Task: estimate the ML-HSE06 result for K2Mn(CO3)2(O2) (No. 2).
Answer: estimated band-gap energy 2.1 eV

Q: What does ML-HSE06 + spin-orbit coupling give for InGaAs (In content 31.25%)/In0.1875Al0.8125As0.6875Sb0.3125, (001) orientation, at the in-plane lattice constant of In0.1875Al0.8125Sb (remark: this method failed a lab check)?
A: The conduction-band offset (In0.1875Al0.8125As0.6875Sb0.3125 minus In0.3125Ga0.6875As) is 1.0 eV.

Q: What does ML-r2SCAN+U give for ordered YSr0.5Ca0.5O3 (No. 2)?
A: The G is 55 GPa.

Q: What does ML-r²SCAN give for amorphous Si64Sc36 oxide (remark: a learned potential made the glass)?
A: The per-atom formation energy is -3.2 eV/atom.